Rough figures, taken from calculations and perturbed at random.

With exchange and correlation described by approximate r2SCAN, the segregation energy (from the interior of In0.5Al0.5As) for boron incorporated on aluminum, gallium or indium sites at the interface between In0.5Al0.5As and the In0.5Ga0.5As(001) substrate (impurity sheet density 0.72×10¹⁴ cm⁻²) is -0.1 eV.
We consider the 2D heterostructure PtTeS/gallium selenide (remark: this method failed a lab check: barrier for holes), for which the approximate r2SCAN+rVV10 with HSE06 band edges hole barrier from the lower sheet into the upper is 0.2 eV.
We consider In_i migration in garnet YAG (Ia-3d, triply positive), for which the approximate r2SCAN migration barrier (in all three dimensions) is 1.6 eV.
The approximate PBE0 binding energy (positive if they attract) (F_O(+1) + Mg_In(0) → F_O–Mg_In(+1)) for F on O's site next to Mg on In's site in bixbyite In2O3 (Ia-3) is about 0.34 eV.
Our approximate HSE06 estimate of the metastable transition level below conduction band (+2/+1) for the W–O complex (W_Hf–O_i) in ordered Hf0.5Zr0.5O2 (Pc, ordered alloy) is about 3.5 eV.
The predicted transition level above valence band (+2/0) for the Zr–H complex (Zr_Ga–H_i) in beta-gallium oxide (C2/m), using approximate HSE06, is about 3.01 eV.
With approximate r2SCAN, the upper bound on the migration barrier (in all three dimensions) for Cl migration by the interstitial mechanism in HfSiO4 (I41/amd, zircon-type, charge -1) (remark: In r2SCAN a form with the displaced host atom further from the guest, or the host further rearranged, lies up to 0.6 eV below the lowest compact form) is about 0.2 eV.
The approximate r2SCAN partition energy (inside In0.5Al0.5P less inside In0.5Ga0.5P) for H_i at the In0.5Al0.5P/In0.5Ga0.5P(001) heterointerface (impurity sheet density 1.55×10¹⁴ cm⁻²) is about 0.11 eV.
Within approximate r2SCAN with hybrid band edges, the electron barrier for an a-Al2Hf2O7/gallium arsenide stack (remark: a learned potential made the glass; this method failed its lab check) comes to 2.43 eV.
Our approximate HSE06 estimate of the transition level below conduction band (+1/0) for C on the N site (CN) in β-silicon nitride is about 4.64 eV.
